Estimates for ideal, clean interfaces

With estimated r2SCAN+rVV10, we obtain for tetragonal Hf2Si (101) covered by orthorhombic ZrTe5 (010) an ideal work of separation of 1.38 J m⁻². With estimated r2SCAN+rVV10, we obtain for trigonal SiO2 (01-11) covered by cubic TmAu (110) (remark: this method failed a lab check: work of separation) an ideal work of separation of 2.32 J m⁻². With estimated r2SCAN+rVV10, we obtain for B2 TbZn (111) covered by tetragonal CoPt (001) an ideal work of separation of 4.27 J m⁻². Calculations on the Y-terminated YB2 (11−21) (aluminium diboride structure)/TiN (001) interface with estimated r2SCAN+rVV10 (remark: this method has passed no lab check, and failed one on pairs that react) yield an ideal work of separation of 1.24 J m⁻². Calculations on rhombohedral Sb2Te3 (0001) covered by hexagonal InN (0001)B with estimated r2SCAN+rVV10 yield an ideal work of separation of 0.67 J m⁻². Calculations on tetragonal FeGa3 (101) covered by fcc Cu (110) with estimated r2SCAN+rVV10 (remark: this method failed a lab check: work of separation) yield an ideal work of separation of 3.17 J m⁻². Calculations on cubic HfC (100) covered by monoclinic TaSb2 (10-1) with estimated r2SCAN+rVV10 yield an ideal work of separation of 0.89 J m⁻². Calculations on P4/nmm LaSF(101) on I4/m Ga2Te5(101) with estimated r2SCAN+rVV10 yield an ideal work of separation of 0.54 J m⁻². Calculations on monoclinic Ag2SiS3 (001) covered by rhombohedral Ba2PCl (10-14) with estimated r2SCAN+rVV10 yield an ideal work of separation of 0.97 J m⁻². Calculations on Pd(001) on Mg-ended MgB2(0001) (aluminium diboride structure) with estimated r2SCAN+rVV10 (remark: this method has passed no lab check, and failed one on pairs that react) yield an ideal work of separation of 4.27 J m⁻². Calculations on tetragonal Mn2Au (001) covered by cubic ScS (100) with estimated r2SCAN+rVV10 yield an ideal work of separation of 1.65 J m⁻². Calculations on cubic CsPbCl3 (110) covered by orthorhombic LaScO3 (100) with estimated r2SCAN+rVV10 yield an ideal work of separation of 0.72 J m⁻².